These calculated values have been blurred a little, so none is exact

Within approximate HSE06, a Si substitutional on Hf complexed with a Lu substitutional on Hf in m-HfO2 is found to have a pair binding energy for neutral defects (> 0 is attractive) of 0.93 eV.
Within approximate HSE06, F in an interstitial position complexed with a Cl substitutional on O in monoclinic ZrO2 (remark: F_i can rearrange into a lower defect) is found to have a pair binding energy for Fermi energy at the conduction band edge (> 0 is attractive) of 0.34 eV.
Within approximate HSE06, antisite N on the B sublattice complexed with antisite N on the B sublattice in h-BN is found to have a pair binding energy for Fermi energy at mid-gap (> 0 is attractive) of 0.31 eV.
Within approximate HSE06, a substitutional Ge atom complexed with a substitutional C atom in diamond cubic Si is found to have a pair binding energy for neutral defects (> 0 is attractive) of -0.81 eV.